Approximate values from a learned model for possibly hypothetical materials (not simulated directly):

Crystal, Space group, System, Theory, Remark, Result
LuScO3 (lutetium scandate), "R-3, rhombohedral", -, "ML-r2SCAN, quasi-harmonic to first order", -, r²SCAN orientation-averaged coefficient of linear thermal expansion at 300 K 6 ×10⁻⁶ K⁻¹
Zr6MnGe2, "P-62m, hexagonal", -, ML-r2SCAN, -, plasma frequency ω_p 2.4 eV
SbCs3Te6, "Cm, monoclinic", -, ML-HSEsol, -, predicted band gap 1.1 eV
"SrAg5 (10-10) [P6/mmm]/CdP2 (100) [Pna2_1] junction, coincidence cell 2", -, -, ML-r2SCAN+rVV10, this method failed a lab check, separation work 1.2 J/m^2
C9H7ClN2O2, P-1, -, ML-r2SCAN, -, ε(0) 4.3
IrICl2, "P-1, triclinic", -, ML-r2SCAN+rVV10, -, effective hole mass 2.0 m0
face-centered cubic palladium, -, dilute Cu impurity, ML-r2SCAN, -, impurity solution energy relative to its pure element -0.2 eV
Ta2Co2AlBi, "I-42d, tetragonal", -, ML-r2SCAN, -, predicted band gap 1.1 eV
amorphous Al-doped GeO2 (18 cation % Al), -, -, ML-r2SCAN, a learned potential made the glass, energy of formation (E_form) -2.3 eV atom⁻¹
a-Sn-Zn-Al-O (cation ratio Sn:Zn:Al = 42:41:17), -, -, ML-r2SCAN+rVV10, a learned potential made the glass, Young's modulus (Y) 121 GPa
TaMoC7N7, "P-43n, cubic", "neutral missing carbon atom (V_C), C-rich", ML-r2SCAN, -, formation enthalpy 0.9 eV
"Nb3Sn/Si (110), with Pt segregation", -, -, ML-r2SCAN with HSE06 band edges, this method failed a lab check, n-type barrier height 0.5 eV
NbPd3/SiGe (110), -, -, ML-r2SCAN with HSE06 band edges, this method failed a lab check, n-type barrier height 0.7 eV
amorphous Si56Al21B14Mg9 oxide, -, -, ML-r2SCAN+rVV10, a learned potential made the glass, formation energy relative to the pure elements -2.9 eV atom⁻¹
RbH3P2O6, "Pm, monoclinic", -, ML-r2SCAN, -, high-frequency relative permittivity 2.3
a-Te-Nb-In-Pb-O (cation ratio Te:Nb:In:Pb = 59:26:12:3), -, -, ML-r2SCAN+rVV10, a learned potential made the glass, mass density (ρ) 5.4 g/cm³
Ni5Tl3 (010), "C2/c, monoclinic", -, ML-r2SCAN, -, work function 3.9 eV
Ba3V2Te3S4, "P6_3, hexagonal", -, ML-r2SCAN+rVV10, -, effective hole mass 1.7 m0
amorphous DyTaO4 on GaN, -, -, ML-r2SCAN with hybrid band edges, a learned potential made the glass; this method failed a lab check; 4f levels left out, electron tunneling barrier 1.6 eV
2L-HfTeS, -, -, ML-r2SCAN+rVV10, this method failed a lab check, interfacial work of separation 0.28 J/m^2
Zn2Ga3, "C2/m, monoclinic", "V_Ga migration, path: the easiest", ML-r2SCAN on a learned potential's paths, -, migration energy 0.3 eV
TaNiRuPt, "Pmmm, orthorhombic", "neutral missing tantalum atom (V_Ta), Ta-rich", ML-r2SCAN, -, formation enthalpy 3.9 eV
C3H11NO7P2Zn, "P-1, triclinic", -, ML-r2SCAN+rVV10, -, "κ_L (avg., isotopically pure, 300 K, r2SCAN-BTE) 1.8 W/m·K"
Li2Ba4Cd3P6, "Cmcm, orthorhombic", -, ML-r2SCAN+rVV10, -, electron band mass 0.6 m0